Estimates, from a fitted model

Columns: ML-estimated coefficient of linear thermal expansion [10⁻⁶/K]; ML-estimated thermal conductivity [W/(m K)]; ML-estimated melting temperature [K]; ML-estimated Debye temperature [K]
Al1.996Co0.004SiO5 (Pnnm) is 7.7, 6.7, 1900, 842
Cs3Ag(MoO4)2 is 26.0, 0.8, 1100, 184
AlGe2HO6 is 5.8, 5.4, 1300, 509
HAs2 is 21.2, 3.8, 510, 207
Zn9Ge3N10 is 7.1, 10, 1700, 512
MnCo2 is 10.3, 56, 1700, 431
BaCr3O10 is 16.8, 1.7, 750, 253
SmNb3O9 is 7.6, 1.6, 1800, 470
Rb2Hg3S3O10 (Pnma) is 23.9, 1.0, 790, 199
CFeSnTi (P63/mmc) is 11.1, 14, 1600, 382
PHO2 is 29.9, 4.0, 350, 277
Pt0.86Ir0.14 is 8.7, 43, 1900, 244